Output of a DFT surrogate for known or invented materials.

Sr2Ag2BiSb [P-6m2] / ML-r²SCAN+rVV10 / visible light transmittance of a 10 nm film 17.8 %